ML estimates for possibly hypothetical materials (not simulated directly).

ML-r²SCAN predicts that a (110) slab of B2CaCo12Si2Zr (space group Pm-3m) has an adsorption energy of S by r2SCAN of -3.1 eV.